# Estimates from a network trained on simulations

formula; symmetry; theory; result
LuMg4Ge2Si; P4/mmm; ML-r²SCAN; optical reflectivity R at 550 nm 50 %
RhPt5; Cmmm; ML-r²SCAN; Young's modulus (Y) 219 GPa